Approximate values from a learned model for real and hypothetical materials

IrZnSn4 (space group P4/mmm); ML-r²SCAN; cohesive energy per atom with spin-orbit coupling (SOC): 3.35 eV atom⁻¹
Co2PdPt4Cu (space group P4mm); ML-r²SCAN; cohesive energy per atom with spin-orbit coupling (SOC): 4.89 eV atom⁻¹
Zr6Nb5 (space group C2/m); ML-r²SCAN; cohesive energy per atom with spin-orbit coupling (SOC): 5.83 eV atom⁻¹
Mg8MnSn2 (space group C2/m); ML-r²SCAN; cohesive energy per atom with spin-orbit coupling (SOC): 2.13 eV atom⁻¹
Y4Co3IrSi4 (space group Im-3m); ML-r²SCAN; cohesive energy per atom with spin-orbit coupling (SOC): 5.37 eV atom⁻¹
TaTi2P (space group P4/mmm); ML-r²SCAN; cohesive energy per atom with spin-orbit coupling (SOC): 5.78 eV atom⁻¹
BaCaSnO4 (space group Cmcm); ML-r²SCAN; cohesive energy per atom with spin-orbit coupling (SOC): 5.26 eV atom⁻¹
Si3CuBi2 (space group Cmcm); ML-r²SCAN+rVV10; cohesive energy per atom with spin-orbit coupling (SOC): 3.57 eV atom⁻¹
TlMo4S8 (space group F-43m); ML-r²SCAN; cohesive energy per atom with spin-orbit coupling (SOC): 4.44 eV atom⁻¹
Ba2Au4Sc3Ga (space group P-4m2); ML-r²SCAN; cohesive energy per atom with spin-orbit coupling (SOC): 4.03 eV atom⁻¹
LaY3S6 (space group R3m); ML-r²SCAN+rVV10; cohesive energy per atom with spin-orbit coupling (SOC): 5.94 eV atom⁻¹
Rh2PtGa3 (space group P-3m1); ML-r²SCAN; cohesive energy per atom with spin-orbit coupling (SOC): 4.61 eV atom⁻¹
Ti3VTe12Ir2 (space group P4mm); ML-r²SCAN; cohesive energy per atom with spin-orbit coupling (SOC): 3.62 eV atom⁻¹
Mn2Ti3N5 (space group C2/m); ML-r²SCAN; cohesive energy per atom with spin-orbit coupling (SOC): 5.81 eV atom⁻¹
LaWSi2 (space group Pnma); ML-r²SCAN; cohesive energy per atom with spin-orbit coupling (SOC): 5.67 eV atom⁻¹
CrTe (chromium monotelluride) (space group P4/nmm); ML-r²SCAN+rVV10; cohesive energy per atom with spin-orbit coupling (SOC): 3.17 eV atom⁻¹